Learned estimates of DFT results for materials that may not exist (not first-principles results):

Formula; Method; Remark; Work of separation (WoS) [J/m2]
TaAs(101) (I4₁md)/GaN(10-10) (P6₃mc) interface; ML-r2SCAN+rVV10; this method failed a lab check; 2.0
ZnS(110) (F-43m)/CuInSe₂(110) (I-42d) interface; ML-r2SCAN+rVV10; this method failed a lab check; 1.0
Ni₂B(211) (I4/mcm)/SnO(001) (P4/nmm) interface; ML-r2SCAN+rVV10; this method failed a lab check; 1.6
Ti₂AlC(0001) (P6₃/mmc)/SrZrN₂(10-14) (R-3m) interface; ML-r2SCAN+rVV10; this method failed a lab check; 2.3
La(0001) (P6₃/mmc)/Bi₂TeO₅(100) (Aem2) interface; ML-r2SCAN+rVV10; this method failed a lab check; 4.1
P-3m1 Sb2Te(0001) on Pm-3m KMgF3(100); ML-r2SCAN+rVV10; this method failed a lab check; 0.3
Pt(110) (Fm-3m)/PbS(100) (Fm-3m) interface; ML-r2SCAN+rVV10; this method failed a lab check; 2.1
SrF₂(110) (Fm-3m)/LiCl(100) (Fm-3m) interface; ML-r2SCAN+rVV10; this method failed a lab check; 0.5
MgV₂O₆(001) (C2/m)/HfZrO₄(001) (P2₁) [ferroelectric hafnia (100)] interface; ML-r2SCAN+rVV10; this method failed a lab check; 1.6
Ni₂Si(100) (Pnma)/LiZnP(110) (F-43m) interface, lattice match 2; ML-r2SCAN+rVV10; this method failed a lab check; 2.1
ScPO₄(100) (I4₁/amd)/TiO₂(112) (I4₁/amd) interface; ML-r2SCAN+rVV10; this method failed a lab check; 1.4
Fm-3m Au(111) on Pnnm RuSb2(101); ML-r2SCAN+rVV10; this method failed a lab check; 2.0
GaAs(110) (F-43m)/Ca₂Si(100) (Pnma) interface; ML-r2SCAN+rVV10; this method failed a lab check; 1.2
Sn(110) (I4₁/amd)/KSmS₂(0001) (R-3m) interface; ML-r2SCAN+rVV10; this method failed a lab check; 0.3
ZrMo₂(110) (Fd-3m)/RbHoSe₂(10-14) (R-3m) interface; ML-r2SCAN+rVV10; this method failed a lab check; 1.5
Pm-3m Ti3AlN(100) on Fm-3m Cu(111), fit 2; ML-r2SCAN+rVV10; this method failed a lab check; 3.1